Machine-learning estimates, not calculations

| formula | theory | remark | ideal work of separation [J/m²] |
|---|---|---|---|
| Nb<sub>2</sub>B<sub>3</sub>(010) (Cmcm) on top of Cu<sub>2</sub>CdSnTe<sub>4</sub>(101) (I-42m) | ML-r2SCAN+rVV10 | this method failed a lab check: work of separation | 2.76 |
| Al(111) (Fm-3m) on top of MgIn<sub>2</sub>S<sub>4</sub>(100) (Fd-3m) | ML-r2SCAN+rVV10 | this method failed a lab check: work of separation | 1.03 |
| ZnTe(110) (F-43m) on top of Ca<sub>4</sub>Bi<sub>2</sub>O(001) (I4/mmm) | ML-r2SCAN+rVV10 | - | 0.31 |
| TiW(100) (Fd-3m) [bcc (100)] on top of Ru(0001) (P6<sub>3</sub>/mmc) | ML-r2SCAN+rVV10 | - | 5.1 |